Approximate values from a learned model for known or invented materials.

compound & space group & system & theory & remark & result \\
\hline
monoclinic La$_6$Te$_5$ & C2/m, No. 12 & - & ML-DFT-r2SCAN & - & bulk modulus B 51.6 GPa \\
orthorhombic La$_5$Al$_6$Ag$_5$Au$_7$ & Pmmn, No. 59 & - & ML-DFT-r2SCAN & - & Drude plasma energy ħΩ_p 2.96 eV \\
tetragonal SiTi$_4$N$_5$ & I4/mmm, No. 139 & - & ML-DFT-r2SCAN & - & room-temperature resistivity 33.4 micro-ohm cm \\
PbF$_2$(111)/Pt(111) interface & - & - & ML-r2SCAN+rVV10 with HSE06 band edges & - & φ$_{Bn}$ 3.28 eV \\
(133)-oriented orthorhombic NiAu$_6$Al$_2$ surface & Fmmm, No. 69 & - & ML-r2SCAN+rVV10 & - & work function Φ 5.02 eV \\
triclinic LiAlCr$_2$V$_2$O$_8$ & P-1, No. 2 & - & ML-r2SCAN+U & - & estimated band gap 1.16 eV \\
a-Co$_{63}$Fe$_7$B$_{30}$ (at.%) & - & - & ML-DFT-r2SCAN & a learned potential made the glass; the modulus is about 15% above a fully relaxed glass's & elastic modulus 204 GPa \\
Pnma SrSnO3(010) on P6/mmm SrAg5(10-10) & - & - & ML-r2SCAN+rVV10 & this method failed a lab check & W$_{sep}$ 2.13 J m-2 \\
Be3P2 & I4/mmm & - & ML-DFT-r2SCAN & - & average linear thermal expansion coefficient at room temperature 12.0 10⁻⁶/K \\
SrIr4Hg & F-43m & - & ML-r2SCAN, quasi-harmonic to first order & - & direction-averaged linear expansion coefficient α$_L$(300 K) computed with the r2SCAN functional 11.0 10⁻⁶/K \\
Hf$_5$Si$_3$/GaN(0001) Schottky junction & - & - & ML-DFT-r2SCAN & - & interface energy E$_{int}$ 0.29 J m-2 \\
Pm-3m LuMg(100) grown on I4$_1$/amd TiO$_2$(101) & - & - & ML-r2SCAN+rVV10 & this method failed a lab check & W$_{sep}$ 3.02 J m-2 \\
monoclinic Pd$_3$InAs$_3$ & Pc, No. 7 & - & ML-r2SCAN+rVV10 & - & estimated band gap 0.00 eV \\
GdMnFeO5 & Pbam & (110) surface & ML-DFT-r2SCAN & - & E$_{surf}$ 1.36 J m-2 \\
Cu & - & single aluminum impurity atom & ML-DFT-r2SCAN & - & solution enthalpy referenced to the pure solute element -0.76 eV \\
amorphous Zn40Sn34Ge20In6 oxide & - & - & ML-r2SCAN+rVV10 & a learned potential made the glass & mass density 5.86 g/cm³ \\